These calculated values have been blurred a little, so none is exact.

Property: E_seg (from bulk Si); system: interstitial hydrogen at the interface of Si0.75Ge0.25 grown on (001)-oriented silicon (areal density 1.69 × 10¹⁴ cm⁻²) (remark: the alloy is an ordered stand-in); approximate r²SCAN value: -0.04 eV.
Using approximate r²SCAN+rVV10 with HSE06 band edges, we find that the valence-band edge of WTe2 above that of In2Se3-tet for an In2Se3-tet/WTe2 van der Waals heterostructure (remark: this method failed a lab check: barrier for holes) is about 0.7 eV.
Note on V_{Nb}-mediated Ge_{Nb} diffusion in bcc columbium: peak energy of the highest guest-atom jump with approximate r²SCAN is 0.60 eV.
Note that the approximate HSE migration barrier Em in the [0 0 1] direction for La migration by the interstitial mechanism in HfO2 (Pca21, polar orthorhombic, charge +3) (remark: In r2SCAN a form with the displaced host atom further from the guest, or the host further rearranged, lies up to 0.3 eV below the lowest compact form; The r2SCAN search in 96 sites also met a path whose top is at only about 2.9 eV) is 3.69 eV.
The approximate r²SCAN value of the bulk-to-interface segregation energy ΔE_seg (Si0.5Ge0.5 bulk reference) for interstitial sodium at the interface of Si0.5Ge0.5 grown on (110)-oriented silicon (areal density 0.6 × 10¹⁴ cm⁻²) (remark: the alloy is an ordered stand-in) is 0.1 eV.
The approximate r²SCAN prediction for the shift in band alignment of In0.5Al0.5P with respect to In0.5Ga0.5P of B in place of Al, Ga or In at the interface of In0.5Al0.5P on In0.5Ga0.5P(001) (0.78×10¹⁴ per cm²) is about 0.01 eV.
With exchange and correlation described by approximate HSE, the E_bind (neutral defects, > 0 is attractive) for the C_{N}–Si_{Al} complex in wurtzite aluminium nitride is 5.50 eV.
Estimated E_seg (from bulk Si) for an interfacial Zn_Ge or Zn_Si defect in the Si0.75Ge0.25/Si(110) heterostructure (areal density 1.19 × 10¹⁴ cm⁻²) (remark: the alloy is an ordered stand-in) (approximate r²SCAN): about -0.20 eV.
